Estimates, from a fitted model

Quick answer: Dy₃TlC has a room-temperature ML-estimated highest phonon frequency of 318 cm-1. Quick answer: RbV(PbO₃)₃ has a room-temperature ML-estimated highest phonon frequency of 746 cm-1. Quick answer: Fe₁.₉₉Si₀.₀₁O₃ has a room-temperature ML-estimated highest phonon frequency of 639 cm-1. Quick answer: Ga₃As₂N has a room-temperature ML-estimated highest phonon frequency of 533 cm-1. Quick answer: Y2W3C15O15 has a room-temperature ML-estimated highest phonon frequency of 2202 cm-1. Quick answer: Sr₂Zn₀.₁₄₁Fe₀.₃₂₉Ni₀.₅Te₀.₉₄O₆ has a room-temperature ML-estimated highest phonon frequency of 716 cm-1. Quick answer: SrZrTl₆As₂O₁₁ has a room-temperature ML-estimated highest phonon frequency of 811 cm-1.